bilayer sulfur | ML-r2SCAN+rVV10 (remark: this method failed a lab check) | separation work 0.266 J/m2